* Sc2TaAg6Ir10Au (Pmmn): ML-r2SCAN longitudinal elastic wave velocity (vl) 4.35 km/s